Estimated by a model fitted to DFT

Within estimated r²SCAN+rVV10, Dy(0001) (P63/mmc) on top of La2BiO2(101) (I4/mmm) is found to have a work of separation (WoS) of 2.08 J/m².
Within estimated r²SCAN+rVV10, VRh3(111) (Pm-3m) on top of MoO3(100) (Pnma) (remark: this method failed a lab check: work of separation) is found to have a work of separation (WoS) of 1.41 J/m².
Ca4As2O(001) (I4/mmm) on top of Al2O3(100) (C2/m) was studied in estimated r²SCAN+rVV10, where its work of separation (WoS) equals 0.47 J/m².
Au(001) on V2O5(001) (shcherbinaite structure) was studied in estimated r²SCAN+rVV10 (remark: this method failed a lab check: a work of adhesion's change between two substrates), where its interfacial cleavage energy equals 0.59 J/m².
Zr3GeO8(101) (I-42m) on top of ZnSnP2(110) (I-42d) was studied in estimated r²SCAN+rVV10, where its work of separation (WoS) equals 1.39 J/m².
Pnma PdSi(101) on P-421m BaS3(101) was studied in estimated r²SCAN+rVV10 (remark: this method failed a lab check: work of separation), where its work of separation (WoS) equals 1.03 J/m².
NbGe2(10-10) (P6222) on top of Ba2ZnAs2(010) (Ibam) was studied in estimated r²SCAN+rVV10 (remark: this method failed a lab check: work of separation), where its work of separation (WoS) equals 1.29 J/m².
Within estimated r²SCAN+rVV10, MoO2(101) (P42/mnm) on top of BaAg5(0001) (P6/mmm) is found to have a work of separation (WoS) of 1.68 J/m².
Cr3Si(110) (Pm-3n) on top of SrSn(111) (Cmcm) was studied in estimated r²SCAN+rVV10, where its work of separation (WoS) equals 2.33 J/m².
Within estimated r²SCAN+rVV10, TaN(11-20) (P-62m) on top of TaTe4(100) (P4/mcc) is found to have a work of separation (WoS) of 0.44 J/m².
the Tl(0001)/N-terminated ε-Fe2N-type Ta2N(11−21) interface was studied in estimated r²SCAN+rVV10 (remark: this method has passed no lab check, and failed one on pairs that react), where its interfacial cleavage energy equals 0.9 J/m².
Fm-3m InTe(111) on P6/mmm YCu5(0001) was studied in estimated r²SCAN+rVV10, where its work of separation (WoS) equals 1.82 J/m².
the Re(0001)/WC-terminated ζ-Fe2N-type W2C(110) interface was studied in estimated r²SCAN+rVV10 (remark: this method has passed no lab check, and failed one on pairs that react), where its interfacial cleavage energy equals 5 J/m².
Within estimated r²SCAN+rVV10, ZrC(100) (Fm-3m) on top of GaAs(110) (F-43m) (remark: this method failed a lab check: work of separation) is found to have a work of separation (WoS) of 1.3 J/m².
Within estimated r²SCAN+rVV10, Ti2AlC(0001) (P63/mmc) on top of Ca2AsI(0001) (R-3m) (remark: this method failed a lab check: work of separation) is found to have a work of separation (WoS) of 0.88 J/m².
Within estimated r²SCAN+rVV10, Os(0001) (P63/mmc) on top of MoB(001) (I41/amd) is found to have a work of separation (WoS) of 5.43 J/m².
Within estimated r²SCAN+rVV10, TiSi2(021) (Cmcm) on top of MnIr(110) (P4/mmm) is found to have a work of separation (WoS) of 4.16 J/m².
Within estimated r²SCAN+rVV10, P63/mmc Re(10-10) on P63/mmc Hf(10-11) is found to have a work of separation (WoS) of 5.11 J/m².
Ti5Si3(10-10) (P63/mcm) on top of IrO2(100) (P42/mnm) was studied in estimated r²SCAN+rVV10, where its work of separation (WoS) equals 5.82 J/m².
Within estimated r²SCAN+rVV10, P41212 SiO2(001) on P21/m TiS3(001) is found to have a work of separation (WoS) of 0.35 J/m².
Zr5Te4(100) (I4/m) on top of YFeO3(001) (Pnma) was studied in estimated r²SCAN+rVV10 (remark: this method failed a lab check: work of separation), where its work of separation (WoS) equals 1.35 J/m².
Within estimated r²SCAN+rVV10, Cu(100) (Fm-3m) on top of ScGe(111) (Cmcm) is found to have a work of separation (WoS) of 2.36 J/m².
YMg(110) (Pm-3m) on top of MnTiO3(01-12) (R-3) was studied in estimated r²SCAN+rVV10 (remark: this method failed a lab check: work of separation), where its work of separation (WoS) equals 2.35 J/m².
R-3m KSmS2(10-11) on P42/mnm SnO2(100) was studied in estimated r²SCAN+rVV10, where its work of separation (WoS) equals 0.66 J/m².
Ti2O(10-10) (P-3m1) on top of GeO2(10-10) (P3121) was studied in estimated r²SCAN+rVV10 (remark: this method failed a lab check: work of separation), where its work of separation (WoS) equals 4.9 J/m².
NdTe(100) (Fm-3m) on top of YPt2(111) (Fd-3m) was studied in estimated r²SCAN+rVV10, where its work of separation (WoS) equals 2.09 J/m².
Within estimated r²SCAN+rVV10, LaZn5(0001) (P6/mmm) on top of MgF2(101) (P42/mnm) (remark: this method failed a lab check: work of separation) is found to have a work of separation (WoS) of 0.81 J/m².
Within estimated r²SCAN+rVV10, Cr(110) (Im-3m) on top of YNi2(110) (Fd-3m) is found to have a work of separation (WoS) of 3.76 J/m².
PtAl(100) (P213) on top of SrNiF6(10-10) (R-3m) was studied in estimated r²SCAN+rVV10 (remark: this method failed a lab check: work of separation), where its work of separation (WoS) equals 2.06 J/m².
Within estimated r²SCAN+rVV10, RuAl(110) (Pm-3m) on top of Ti3AlC(100) (Pm-3m) is found to have a work of separation (WoS) of 4.23 J/m².
Nb6C5(110) (C2/m) on top of TiSe(10-10) (P63/mmc) was studied in estimated r²SCAN+rVV10, where its work of separation (WoS) equals 2.18 J/m².
P-3m1 SrMg2N2(10-11) on Fm-3m YN(100) was studied in estimated r²SCAN+rVV10, where its work of separation (WoS) equals 1.34 J/m².